At the ML-DFT-r2SCAN level, Ag$_{16}$Zn$_{8}$HfSi$_{7}$O$_{32}$ (space group No. 1) shows a shear modulus of 19.4 GPa.